Approximate values from a learned model

formula & space group & case & method & remark & result \\
\hline
interface of GaN with GaAs$_{1-x}$P$_{x}$ (x = 0.125), pseudomorphic on Ge(110) & - & - & ML-HSE06 + SOC & this method failed a lab check & conduction band offset ΔE$_{c}$ (positive if lower in GaN) -0.08 eV \\
Bi21 P7 Se45 Sr1 & No. 14 & $\mathrm{Vac_{Bi}}$, at the chemical potential limit most favorable to the defect & ML-r2SCAN+rVV10 with HSE06 band edges & further charges may be stable & formation energy (E$_{F}$ = E$_{g}$/2) 0.60 eV \\
Ge1 Pt1 S3 & No. 12 & (111) surface plane, from the bulk band edges & ML-r2SCAN+rVV10 & - & ionization potential (IP) 6.01 eV \\
tetragonal LuVO$_{4}$(110) on a rhombohedral CdCN$_{2}$(01-12) substrate & - & - & ML-r2SCAN+rVV10 with HSE06 band edges & - & valence band offset ΔE$_{v}$ (positive if lower in CdCN$_{2}$) -2.40 eV \\
Ba1 Na2 O4 Pb1 & No. 121 & - & ML-HSE06 & - & optical permittivity ε$_{opt}$ 3.49 \\
CuPd(110)/HfC(110) (rock salt type) interface & - & - & ML-r2SCAN+rVV10 & this method failed a lab check & W$_{sep}$ 4.01 J/m2 \\
Hf2C & P-62m & (30-32) surface & ML-BEEF-vdW, on RPBE's structures & - & O adsorption energy (BEEF-vdW) -3.63 eV \\
Ba3 Fe2 O5 & No. 71 & - & ML-r2SCAN, with HSE06's ε∞ & - & static k value 17.5 \\
interface of CaHfO$_{3}$ with SrHf$_{x}$Ti$_{1-x}$O$_{3}$ (x = 0.75), pseudomorphic on LaInO$_{3}$(001) & - & - & an ML model of a dielectric-dependent hybrid + SOC & this method failed a lab check & valence band offset ΔE$_{v}$ (positive if lower in SrHf$_{0.75}$Ti$_{0.25}$O$_{3}$) -0.17 eV \\
Cd2 Se3 Zn1 & No. 36 & (010) surface plane & ML-r²SCAN & - & ionization potential (IP) 5.99 eV \\
ordered Mg$_{0.25}$Zn$_{0.75}$S & No. 121 & $\mathrm{Al_{Zn}}$, at the chemical potential limit most favorable to the defect & ML-r2SCAN with HSE06 band edges & further charges may be stable & formation energy (E$_{F}$ = E$_{g}$/2) -0.46 eV \\
B6 O7 S3 Te1 & No. 14 & - & ML-r2SCAN+rVV10 & - & heat of formation -1.86 eV atom⁻¹ \\